- melt-quenched amorphous Co0.7Hf0.15Mo0.15: ML-r2SCAN (remark: a learned potential made the glass) ΔEf 0.07 eV/atom
- glassy Si0.52P0.24Ca0.13La0.11O1.94: ML-r²SCAN+rVV10 (remark: a learned potential made the glass) ΔEf -2.99 eV/atom
- glassy Nb0.53B0.32Si0.15O2.1: ML-r²SCAN+rVV10 (remark: a learned potential made the glass) ΔEf -2.75 eV/atom
- glassy Y0.87Ta0.13O1.63: ML-r²SCAN+rVV10 (remark: a learned potential made the glass) ΔEf -3.74 eV/atom
- glassy Si0.45Zn0.2Al0.2Ba0.15O1.55: ML-r²SCAN+rVV10 (remark: a learned potential made the glass) ΔEf -2.89 eV/atom
- glassy Ga0.12Sn0.07Te0.81: ML-r²SCAN+rVV10 (remark: a learned potential made the glass) ΔEf -0.04 eV/atom
- glassy Ta0.52Ti0.28Nb0.15Zr0.05O2.33: ML-r²SCAN+rVV10 (remark: a learned potential made the glass) ΔEf -3.09 eV/atom
- glassy Ta0.47Te0.41Se0.12: ML-r²SCAN+rVV10 (remark: a learned potential made the glass) ΔEf -0.28 eV/atom
- amorphous Zr63Al26H11 at 2.550 g/cm³: ML-r²SCAN+rVV10 (remark: a learned potential made the glass) ΔEf -0.11 eV/atom
- amorphous Nb51Se37S12: ML-r²SCAN+rVV10 (remark: a learned potential made the glass) ΔEf -0.72 eV/atom
- glassy Ag0.37Se0.53S0.1: ML-r²SCAN+rVV10 (remark: a learned potential made the glass) ΔEf 0.02 eV/atom
- glassy Al0.59Si0.24W0.17O1.88: ML-r²SCAN+rVV10 (remark: a learned potential made the glass) ΔEf -2.90 eV/atom